formula, theory, remark, formation energy [eV per atom]
"amorphous Se-Ga (48 at.% Ga, balance Se)", ML-r2SCAN+rVV10, a learned potential made the glass, -0.57
amorphous Sn47P44Zn9 oxide, ML-r2SCAN+rVV10, a learned potential made the glass, -2.03
amorphous Fe54Si46 at 2.694 g/cm³, ML-r2SCAN+rVV10, a learned potential made the glass, 0.11
"amorphous Se-Ge-As (27 at.% Ge and 21 at.% As, balance Se)", ML-r2SCAN+rVV10, a learned potential made the glass, -0.11
amorphous bismuth potassium oxide (Bi₀.₇₁K₀.₂₉O₁.₂₁), ML-r2SCAN+rVV10, a learned potential made the glass, -1.38
amorphous Al-Nb-O (cation ratio Al:Nb = 85:15), ML-r2SCAN+rVV10, a learned potential made the glass, -3.16
amorphous Hf82Sr18 oxide, ML-r2SCAN+rVV10, a learned potential made the glass, -3.69
amorphous Ge4Te85Se11, ML-r2SCAN+rVV10, a learned potential made the glass, 0.11
amorphous Si₂₆.₄Zr₉.₂B₂.₇O₃₅.₂N₂₆.₆, ML-r2SCAN+rVV10, a learned potential made the glass, -2.19
"amorphous Te-Ge-Se-Si (32 at.% Ge, 20 at.% Se and 12 at.% Si, balance Te)", ML-r2SCAN+rVV10, a learned potential made the glass, -0.05
amorphous Si₂₈.₅Zr₉.₅O₃₄.₁N₂₇.₉, ML-r2SCAN+rVV10, a learned potential made the glass, -2.18
amorphous Si-Ta-O (cation ratio Si:Ta = 86:14), ML-r2SCAN+rVV10, a learned potential made the glass, -2.98
amorphous silicon boron phosphorus oxide (Si₀.₆B₀.₂₈P₀.₁₂O₁.₉₂), ML-r2SCAN+rVV10, a learned potential made the glass, -2.76
amorphous boron silicon titanium oxide (B₀.₆₉Si₀.₂₅Ti₀.₀₆O₁.₆₅₅), ML-r2SCAN+rVV10, a learned potential made the glass, -2.70
amorphous Hf92Sc8 oxynitride with 32% N, ML-r2SCAN+rVV10, a learned potential made the glass, -3.07
amorphous aluminum tantalum silicon oxide (Al₀.₅₇Ta₀.₃₅Si₀.₀₈O₁.₈₉), ML-r2SCAN+rVV10, a learned potential made the glass, -3.10